# Machine-learning estimates for known or invented materials

ML-r2SCAN predicts that the Mo host with Be solute at T = 600 K has a free energy of segregation to grain boundaries of -1.36 eV.
ML-r2SCAN predicts that I in Ag at 550 K has a free energy of segregation to grain boundaries of -0.64 eV.
ML-r2SCAN gives the Ta host with Be solute at T = 900 K a free energy of segregation to grain boundaries of -1.78 eV.
ML-r2SCAN gives Li in Au at 650 K a free energy of segregation to grain boundaries of -0.08 eV.
ML-r2SCAN gives the Al host with C solute at T = 450 K a free energy of segregation to grain boundaries of -0.51 eV.
ML-r2SCAN gives the Zr impurity in HCP Co at T = 600 K a free energy of segregation to grain boundaries of -0.90 eV.
ML-r2SCAN predicts that the Cu host with Tl solute at T = 400 K has a free energy of segregation to grain boundaries of -0.77 eV.
ML-r2SCAN gives the W host with Hf solute at T = 750 K a free energy of segregation to grain boundaries of -0.63 eV.
ML-r2SCAN predicts that the Mo host with Sb solute at T = 500 K has a free energy of segregation to grain boundaries of -1.16 eV.
ML-r2SCAN predicts that the Ta host with Hg solute at T = 550 K has a free energy of segregation to grain boundaries of -0.50 eV.
ML-r2SCAN gives the Au host with Sn solute at T = 800 K a free energy of segregation to grain boundaries of -0.32 eV.
ML-r2SCAN predicts that Tc in Ta at 800 K has a free energy of segregation to grain boundaries of -0.18 eV.
ML-r2SCAN gives the Co host with Br solute at T = 650 K a free energy of segregation to grain boundaries of -1.21 eV.
ML-r2SCAN predicts that the Rh host with Sr solute at T = 400 K has a free energy of segregation to grain boundaries of -1.86 eV.
ML-r2SCAN gives S in Ir at 400 K a free energy of segregation to grain boundaries of -1.93 eV.
ML-r2SCAN predicts that the W host with Mg solute at T = 450 K has a free energy of segregation to grain boundaries of -0.82 eV.
ML-r2SCAN gives the Ti host with Ca solute at T = 900 K a free energy of segregation to grain boundaries of -0.31 eV.
ML-r2SCAN predicts that the Pd host with Cl solute at T = 400 K has a free energy of segregation to grain boundaries of -0.91 eV.
ML-r2SCAN gives the Al host with Cl solute at T = 800 K a free energy of segregation to grain boundaries of -1.39 eV.
ML-r2SCAN predicts that the Cu host with Ca solute at T = 850 K has a free energy of segregation to grain boundaries of -1.33 eV.
ML-r2SCAN predicts that Sr in Ni at 750 K has a free energy of segregation to grain boundaries of -2.17 eV.
ML-r2SCAN gives the Cu host with Ti solute at T = 750 K a free energy of segregation to grain boundaries of -0.43 eV.
ML-r2SCAN gives the Al host with Ba solute at T = 650 K a free energy of segregation to grain boundaries of -2.23 eV.
ML-r2SCAN gives the Sr impurity in HCP Co at T = 600 K a free energy of segregation to grain boundaries of -1.86 eV.